Approximate values from a learned model for possibly hypothetical materials (not simulated directly):

ML-r²SCAN with HSE06's shift predicts that amorphous silicon-selenium (51 at.% Si and 49 at.% Se) (remark: a learned potential made the glass; this method failed a lab check) has a predicted Tauc band gap of 1.9 eV. ML-r²SCAN+rVV10 with HSE06 band edges predicts that P-3m1 MgBr2(0001) on F-43m YNiBi(110) has a valence-band offset (MgBr₂ minus YNiBi) of -4.9 eV.